Approximate values: calculated results with some random noise added.

The approximate HSE06 prediction for the binding energy (positive if they attract) (between neutral defects) of the B_Ga-Mg_Ga associate in ZB GaAs is -0.02 eV.
If approximate r2SCAN is used for Cd_Al or Cd_Ga at the AlAs/GaAs(001) interface (1.56 × 10¹⁴ atoms per square centimeter), the resulting segregation energy (from the interior of AlAs) is about -0.1 eV.
System: a tetragonal AlGaAs₂(100) [zincblende (110)]/palmierite-type Ba₃V₂O₈(011̄2) junction; functional: approximate r2SCAN+rVV10 with HSE06 band edges; conduction offset (film less substrate): about -0.22 eV.
As for the La_Zr-La_Zr associate in ordered Hf₀.₅Zr₀.₅O₂ (Pc, monoclinic, compositionally ordered alloy), the metastable transition level below conduction band (-1/-2) with approximate HSE06 comes out at 5.09 eV.
According to approximate r2SCAN, the segregation energy at the deepest site for a solid solution of potassium in copper at a temperature of 500 K equals -1.96 eV.
For O on S's site next to P on S's site in 2H-MoS2 (P63/mmc), the binding energy (positive if they attract) (between neutral defects) at the approximate HSE06 level of theory is 0.1 eV.
With the approximate r2SCAN functional, the upper bound on the migration barrier (in all three dimensions) for Zn migration by the interstitial mechanism in SiC (P63mc, 4H, charge +2) works out to about 1.78 eV.
At the approximate HSE06 level, the segregation energy (from the interior of Ge) for antimony occupying the germanium site at the interface of GaAs grown on (110)-oriented germanium (1.46 × 10¹⁴ atoms per square centimeter) is -0.1 eV.
For H migration by the interstitial mechanism in InGaAs2 (P-4m2, ordered zinc-blende, charge +1), the migration barrier (along [0 1 0]) expected from approximate HSE06 is about 0.49 eV.
The value we adopt for the approximate HSE06 transition level below conduction band (-1/-2) of the Si_La-V_O associate in A-type La₂O₃ is 0.8 eV.
Applied to the C_O-F_O associate in baddeleyite (ZrO₂), approximate HSE06 gives the metastable transition level above valence band (+6/+5) as about 1.26 eV.
As for nickel hopping between interstitial positions in HfSiO₄ (I4₁/amd, tetragonal, zircon-type, net charge 0), the migration barrier (along [0 0 1]) with approximate r2SCAN comes out at 0.3 eV.
The approximate r2SCAN transition level above valence band (+4/+3) for the F_O-N_O associate in rhombohedral perovskite AlLaO₃ (remark: the host may rearrange around F_O–N_O(+3)) is about 0.4 eV.
For F on O's site next to a vacancy of La in hexagonal La2O3 (P-3m1) (remark: the host may rearrange around F_O–v_La(0); F_O–v_La can rearrange into a lower defect; a level of F_O(0) may be missing; the host may rearrange around v_La(0)), the approximate HSE06 binding energy (positive if they attract) (between neutral defects) is 4.25 eV.
In the case of the F_O-Zr_Sc associate in cubic Sc₂O₃, the transition level above valence band (+1/0) from approximate PBE0 is 5.41 eV.
The table lists the approximate r2SCAN solute-vacancy binding energy (positive if they attract) for vacancy-assisted diffusion of substitutional palladium on titanium sites in Ti (P6₃/mmc, hexagonal, hcp) as 0.10 eV.
